# Approximate values from a learned model (not first-principles results)

ML-HSE06 predicts that vanadium replacing Zn in ZnAg₂SiTe₄ (space group I-4) (remark: further charges may be stable) has a trap level Et − Ev (-1/0) of 1.61 eV.
ML-r²SCAN+rVV10 with HSE06 band edges predicts that Ni on Mg's site in Mg3CdTe4 (space group P-43m) (remark: further charges may be stable) has a trap level Et − Ev (-1/0) of 1.80 eV.
ML-r²SCAN+rVV10 with HSE06 band edges gives interstitial H (Hᵢ) in BaS₂ (space group C2/c) (remark: further charges may be stable) a trap level Et − Ev (-1/0) of 1.51 eV.
ML-HSE06 predicts that Mg on Ga's site in FeGaN2 (space group I-42d) (remark: further charges may be stable) has a trap level Et − Ev (-1/0) of 0.14 eV.